* Mn2Ni9Cr in P4/mmm: ML-r²SCAN spin polarisation of the current 33 %
* Ga2CrAg in P4/mmm: ML-r²SCAN spin polarisation of the current 10 %
* Mg6CoSb2 in P-62m: ML-r²SCAN spin polarisation of the current 31 %
* FePd2Cu in I4/mmm: ML-r²SCAN spin polarisation of the current 63 %
* TiNi6Al6 in Immm: ML-r²SCAN spin polarisation of the current -6 %
* CaIr9Si2 in P63/mcm: ML-r²SCAN spin polarisation of the current 8 %
* Mn2Ni in Cmme: ML-r²SCAN spin polarisation of the current 14 %
* Y4Ru in Fdd2: ML-r²SCAN spin polarisation of the current 3 %